Properties predicted by machine learning for real and hypothetical materials (not first-principles results)

Compound; Space group; Case; Theory; Remark; Result
orthorhombic In5Ca2P5; Pnma, No. 62; substitutional O on the P site, growth conditions giving the lowest defect formation energy; ML-r2SCAN+rVV10 with HSE06 band edges; further charges may be stable; formation energy with Fermi level in mid gap 1.99 eV
trigonal Mn2YbAs2; P-3m1, No. 164; -; ML-DFT (r2SCAN); -; shear modulus 41.4 GPa
orthorhombic BeCa4Si2N6; Fddd, No. 70; Ca vacancy, growth conditions giving the lowest defect formation energy; ML-r2SCAN with HSE06 band edges; further charges may be stable; formation energy with Fermi level in mid gap 1.78 eV
orthorhombic Ir2SnO7; C2221, No. 20; neutral O vacancy, O-rich regime; ML-DFT (r2SCAN); -; defect formation energy 2.07 eV
tetragonal V4PdGe4; I4/mmm, No. 139; -; ML-DFT (r2SCAN); -; plasma frequency 2.12 eV
monoclinic Gd2Cr2TeMo3O18; P2, No. 3; -; ML-r2SCAN+U; -; shear modulus 37.8 GPa
orthorhombic MnMgBaS3; Pnma, No. 62; -; ML-DFT (r2SCAN); -; mean electron mass 0.98 electron masses
monolayer BiOBr on Ti(11-20); -; -; ML-r2SCAN+rVV10; -; unrelaxed work of separation 1.77 J/m²
palladium (Pd); -; dilute Mo solute; ML-DFT (r2SCAN); -; heat of solution from its element -0.71 eV
tetragonal Pd31Cr3Hf6Ac2; P4/mmm, No. 123; -; ML-DFT (r2SCAN); -; plasma frequency 2.62 eV
trigonal palladium thiophosphate (Pd3P2S8); P-3m1, No. 164; substitutional H on the S site; ML-DD-RSH-CAM; further charges may be stable; transition level above valence band (0/-1) 2.27 eV
hexagonal Ga2Na3Sb3; P63mc, No. 186; -; ML-r2SCAN, without spin-orbit coupling, over all directions; -; mean electron mass 0.199 electron masses
a-Ge0.12Si0.29Te0.4Se0.19; -; -; an ML model of a learned potential; -; density 4.09 g/cm³
orthorhombic B2GeO4F2; Pnma, No. 62; substitutional vanadium on the Ge site; ML-r2SCAN with HSE06 band edges; further charges may be stable; transition level above valence band (0/-1) 4.90 eV
Os(0001) on TiO2(101) (rutile structure); -; -; ML-r2SCAN+rVV10; this method failed a lab check; work of separation 1.67 J/m²
A15 Nb3Au(111)/perovskite GdGaO3(110); -; -; ML-r2SCAN+rVV10; this method failed a lab check; work of separation 2.95 J/m²